Estimated by a model fitted to DFT

Pt at a C site next to a V_C vacancy in 4H-SiC (P63mc) was studied in estimated HSE06 (remark: shallow levels aren't counted), where its 0/-1 ionization level above the VBM equals 2.22 eV.

Within estimated HSE06, Ta on the Hf sublattice and the N interstitial on neighbouring sites in polar orthorhombic HfO2 (Pca21) (remark: shallow levels aren't counted) is found to have a +2/0 level relative to the VBM of 2.33 eV.